Estimated by a model fitted to DFT

4H-silicon carbide, nearest-neighbor Nb_Si–V_C pair
functional: ML-predicted HSE
binding energy E_b for neutral defects (positive = bound): 2.9 eV

CuAu-type InGaAs2, nearest-neighbor Si_In–Sr_Ga pair, an ordered alloy
functional: ML-estimated HSE
binding energy E_b for Si_In (q = +1) + Sr_Ga (q = -1) ⇌ (Si_In–Sr_Ga) (q = 0) (positive = bound): 0.55 eV

ZrSiO4 (space group I41/amd), Sn on Si's site next to Zn on Zr's site
functional: ML-estimated HSE
binding energy E_b for Sn_Si (q = 0) + Zn_Zr (q = +1) ⇌ (Sn_Si–Zn_Zr) (q = +1) (positive = bound): 0.58 eV

cubic scandia, nearest-neighbor Ga_Sc–Co_i pair
functional: surrogate HSE
binding energy E_b for Ga_Sc (q = 0) + Co_i (q = -1) ⇌ (Ga_Sc–Co_i) (q = -1) (positive = bound): 0.98 eV

B4 zinc oxide, nearest-neighbor V_O–Co_i pair
functional: surrogate HSE
binding energy E_b for V_O (q = +1) + Co_i (q = +1) ⇌ (V_O–Co_i) (q = +2) (positive = bound): 0.26 eV

w-aluminum nitride, nearest-neighbor As_Al–Y_Al pair
functional: ML-predicted HSE
binding energy E_b for As_Al (q = -2) + Y_Al (q = 0) ⇌ (As_Al–Y_Al) (q = -2) (positive = bound): 0.62 eV

wurtzite gallium nitride (space group P6_3mc), nearest-neighbor Ba_Ga–S_N pair
functional: estimated HSE
binding energy E_b for neutral defects (positive = bound): 2.73 eV

h-BN (space group P63/mmc), Se on N's site next to Se on N's site
functional: ML-estimated HSE
binding energy E_b for Se_N (q = +1) + Se_N (q = +1) ⇌ (Se_N–Se_N) (q = +2) (positive = bound): -1.02 eV

sinoite (disilicon dinitride oxide), nearest-neighbor Si_N–W_Si pair
functional: surrogate HSE
binding energy E_b for Fermi energy at the valence band edge (positive = bound): -0.7 eV

tungstenite (tungsten disulfide) (space group P6_3/mmc), nearest-neighbor Re_W–F_i pair
functional: ML-HSE
binding energy E_b for Re_W (q = +1) + F_i (q = -1) ⇌ (Re_W–F_i) (q = 0) (positive = bound): 0.4 eV

monoclinic hafnia (space group P2_1/c), nearest-neighbor Zr_Hf–Fe_i pair
functional: ML-HSE
binding energy E_b for neutral defects (positive = bound): 0.08 eV

monoclinic zirconium dioxide, nearest-neighbor P_O–Be_i pair
functional: ML-estimated HSE
binding energy E_b for P_O (q = -1) + Be_i (q = 0) ⇌ (P_O–Be_i) (q = -1) (positive = bound): 0.55 eV

rhombohedral perovskite LAO, nearest-neighbor N_O–Zn_La pair
functional: surrogate HSE
binding energy E_b for N_O (q = +3) + Zn_La (q = 0) ⇌ (N_O–Zn_La) (q = +3) (positive = bound): 1.96 eV

cubic yttria, nearest-neighbor Mn_i–Ni_i pair
functional: estimated HSE
binding energy E_b for Mn_i (q = +2) + Ni_i (q = +1) ⇌ (Mn_i–Ni_i) (q = +3) (positive = bound): -0.31 eV

MgO (magnesium oxide) (space group Fm-3m), nearest-neighbor Al_Mg–Ti_Mg pair
functional: ML-predicted HSE
binding energy E_b for neutral defects (positive = bound): 0.14 eV

zinc-blende CdTe (space group F-43m), Ca on Cd's site next to interstitial Cr
functional: ML-HSE
binding energy E_b for Fermi energy at mid-gap (positive = bound): 0.17 eV

diamond-cubic Ge (space group Fd-3m), vacancy of Ge next to interstitial Cr
functional: ML-estimated HSE
binding energy E_b for Fermi energy at the conduction band edge (positive = bound): 2.5 eV

wurtzite beryllium oxide, nearest-neighbor Ba_Be–Cu_Be pair
functional: estimated HSE
binding energy E_b for Ba_Be (q = 0) + Cu_Be (q = -1) ⇌ (Ba_Be–Cu_Be) (q = -1) (positive = bound): 0.31 eV

rutile TiO2 (space group P42/mnm), As on O's site next to interstitial Cl
functional: estimated HSE
binding energy E_b for As_O (q = +3) + Cl_i (q = +1) ⇌ (As_O–Cl_i) (q = +4) (positive = bound): 0.43 eV

rutile tin dioxide (space group P4_2/mnm), nearest-neighbor Be_Sn–Mg_Sn pair
functional: surrogate HSE
binding energy E_b for Be_Sn (q = -1) + Mg_Sn (q = -1) ⇌ (Be_Sn–Mg_Sn) (q = -2) (positive = bound): 0.84 eV

zinc-blende SiGe, nearest-neighbor P_Si–Zn_Si pair, an ordered alloy
functional: ML-predicted HSE
binding energy E_b for P_Si (q = +1) + Zn_Si (q = -2) ⇌ (P_Si–Zn_Si) (q = -1) (positive = bound): 0.64 eV

diamond cubic silicon, nearest-neighbor Ag_Si–Mn_Si pair
functional: estimated HSE
binding energy E_b for Ag_Si (q = -1) + Mn_Si (q = 0) ⇌ (Ag_Si–Mn_Si) (q = -1) (positive = bound): 1.45 eV

hexagonal La2O3 (space group P-3m1), C on La's site next to a vacancy of La
functional: estimated HSE
binding energy E_b for C_La (q = +1) + V_La (q = -1) ⇌ (C_La–V_La) (q = 0) (positive = bound): 0.82 eV

tetragonal SrTiO3 (space group I4/mcm), Zn on Ti's site next to interstitial Ni
functional: ML-estimated HSE
binding energy E_b for Zn_Ti (q = -2) + Ni_i (q = 0) ⇌ (Zn_Ti–Ni_i) (q = -2) (positive = bound): 0.38 eV

2H-MoS2 (space group P63/mmc), C on S's site next to Sn on Mo's site
functional: ML-predicted HSE
binding energy E_b for C_S (q = 0) + Sn_Mo (q = 0) ⇌ (C_S–Sn_Mo) (q = 0) (positive = bound): 0.6 eV

InGaZnO4 (IGZO) (space group P2/m), nearest-neighbor Nb_In–W_In pair, an ordered alloy
functional: estimated HSE
binding energy E_b for Nb_In (q = +2) + W_In (q = +1) ⇌ (Nb_In–W_In) (q = +3) (positive = bound): -0.41 eV

α-quartz SiO2 (space group P3221), interstitial Be next to interstitial K
functional: ML-predicted HSE
binding energy E_b for Fermi energy at mid-gap (positive = bound): -1.13 eV

HfZrO4 (space group Pc), Na on Hf's site next to O on Hf's site, an ordered alloy
functional: ML-HSE
binding energy E_b for Na_Hf (q = -3) + O_Hf (q = -2) ⇌ (Na_Hf–O_Hf) (q = -5) (positive = bound): 0.01 eV

C (space group Fd-3m), Br on C's site next to N on C's site
functional: ML-HSE
binding energy E_b for Br_C (q = +1) + N_C (q = 0) ⇌ (Br_C–N_C) (q = +1) (positive = bound): 2.76 eV

zinc-blende gallium arsenide, nearest-neighbor F_As–Sc_Ga pair
functional: ML-estimated HSE
binding energy E_b for F_As (q = +2) + Sc_Ga (q = 0) ⇌ (F_As–Sc_Ga) (q = +2) (positive = bound): 0.68 eV

beta-gallium(III) oxide, nearest-neighbor Ca_Ga–V_Ga pair
functional: ML-predicted HSE
binding energy E_b for Ca_Ga (q = -1) + V_Ga (q = 0) ⇌ (Ca_Ga–V_Ga) (q = -1) (positive = bound): 0.73 eV

cubic indium(III) oxide, nearest-neighbor Te_O–H_i pair
functional: ML-predicted HSE
binding energy E_b for Fermi energy at the conduction band edge (positive = bound): 0.24 eV